crystal  theory  remark  average number of nearest neighbors per cation
amorphous Zn69W20B11 oxide  ML-r2SCAN+rVV10  a learned potential made the glass  4.4
amorphous Si82Al14B4 oxide  ML-r2SCAN+rVV10  a learned potential made the glass  4.0
a-SiO₂–La₂O₃–HfO₂–Al₂O₃ (46.5 mol% SiO₂, 18.2 mol% La₂O₃, 27.7 mol% HfO₂, 7.5 mol% Al₂O₃)  ML-r2SCAN+rVV10  a learned potential made the glass  5.4
a-HfO₂–ZrO₂–MgO (40 mol% HfO₂, 35 mol% ZrO₂, 25 mol% MgO)  ML-r2SCAN+rVV10  a learned potential made the glass  6.1
amorphous Sn56Si25Zn19 oxide  ML-r2SCAN+rVV10  a learned potential made the glass  5.1
a-In₂O₃–P₂O₅–Ta₂O₅ (50 mol% In₂O₃, 31 mol% P₂O₅, 19 mol% Ta₂O₅)  ML-r2SCAN+rVV10  a learned potential made the glass  5.2
a-Ta₂O₅–MgO (72.4 mol% Ta₂O₅, 27.6 mol% MgO)  ML-r2SCAN+rVV10  a learned potential made the glass  5.6
amorphous Ti72Ge28 oxide  ML-r2SCAN+rVV10  a learned potential made the glass  5.2
a-Si₀.₆₉Zr₀.₃₁O₀.₇₆N₀.₈₃  ML-r2SCAN+rVV10  a learned potential made the glass  4.6
a-Al₂O₃-Sc₂O₃-In₂O₃ (molar ratio 59:30:11)  ML-r2SCAN+rVV10  a learned potential made the glass  5.1
a-P₂O₅–Al₂O₃–Y₂O₃ (42 mol% P₂O₅, 38 mol% Al₂O₃, 20 mol% Y₂O₃)  ML-r2SCAN+rVV10  a learned potential made the glass  4.7
a-Ta₂O₅–SiO₂ (65.3 mol% Ta₂O₅, 34.7 mol% SiO₂)  ML-r2SCAN+rVV10  a learned potential made the glass  5.2
a-SiO₂–Nb₂O₅–P₂O₅–Ta₂O₅ (63 mol% SiO₂, 26 mol% Nb₂O₅, 8.2 mol% P₂O₅, 2.7 mol% Ta₂O₅)  ML-r2SCAN+rVV10  a learned potential made the glass  4.6
amorphous In71Sr14Ge10Zn5 oxide  ML-r2SCAN+rVV10  a learned potential made the glass  5.5
amorphous Dy48Ga30W22 oxide  ML-r2SCAN+rVV10  a learned potential made the glass  5.6
amorphous S48Ca30Nb22 oxide  ML-r2SCAN+rVV10  a learned potential made the glass  5.1
amorphous Si59B24Al9Li8 oxide  ML-r2SCAN+rVV10  a learned potential made the glass  3.8
a-Hf₀.₆Te₀.₄O₁.₄₁N₀.₄  ML-r2SCAN+rVV10  a learned potential made the glass  5.3
a-Al₀.₅₄B₀.₃₇Si₀.₀₉O₁.₁₂N₀.₂₈  ML-r2SCAN+rVV10  a learned potential made the glass  3.9
a-Al₂O₃–MgO–GeO₂ (43.9 mol% Al₂O₃, 50.4 mol% MgO, 5.8 mol% GeO₂)  ML-r2SCAN+rVV10  a learned potential made the glass  4.6
a-Si₀.₅₅B₀.₃₈Al₀.₀₇O₀.₇₈N₀.₆₆  ML-r2SCAN+rVV10  a learned potential made the glass  3.6
a-In₂O₃-ZnO-Ga₂O₃ (molar ratio 42.1:49.6:8.3)  ML-r2SCAN+rVV10  a learned potential made the glass  5.0
amorphous Si66Mg23Ti11 oxynitride with 41% N  ML-r2SCAN+rVV10  a learned potential made the glass  4.3
a-TiO₂–La₂O₃–GeO₂ (62.1 mol% TiO₂, 13 mol% La₂O₃, 24.9 mol% GeO₂)  ML-r2SCAN+rVV10  a learned potential made the glass  5.8